Machine-learning estimates, not calculations

formula; method; work of separation [J m-2]
Pm-3m K3AuO (110)/Pm-3m Sr3BiN (110) interface; ML-estimated r²SCAN+rVV10; 1.41